Predictions of a model fitted to DFT for possibly hypothetical materials:

With ML-r2SCAN+rVV10, we obtain for amorphous Si₀.₇₆Ca₀.₁₉Y₀.₀₅O₀.₇₆₆N₀.₆₇₉ (remark: a learned potential made the glass) a ΔE_f of -2.17 eV per atom. Calculations on the (100) surface of Ca3ZrN4 [Pm-3m] with an ML model of the study of adsorption in HSE06+D4 (starting from r2SCAN+rVV10's structures) yield a ΔE_ads of S (HSE06-D4) of -1.85 eV. With ML-HSE, we obtain for Sr4Si2PtO10 [P21] an estimated electronic band gap of 3.54 eV. Calculations on the (100) face of Ra₂RuSn₂O₈ [C2/m] with ML-r²SCAN yield an ionization potential (IP) of 1.79 eV. With ML-r²SCAN, we obtain for SmThSn₂ [C222] an enthalpy of formation of -0.76 eV per atom. With an ML model of a dielectric-dependent hybrid + SOC, we obtain for a β-Ga₁.₅In₀.₅O₃/β-Ga₂O₃ heterostructure (substrate: β-Ga₂O₃(001)) (remark: this method failed a lab check) a conduction-band edge of β-Ga₂O₃ above that of β-In₀.₅Ga₁.₅O₃ of 0.34 eV. Calculations on the (112̄4) face of Sr₄CaSi₂ [P6₃/mmc] with ML-r2SCAN+D4 yield a vacuum work function of 2.57 eV. Calculations on Hf₂Au₃Sn₂ [R3m] with ML-r²SCAN yield an ω_p of 2.68 eV.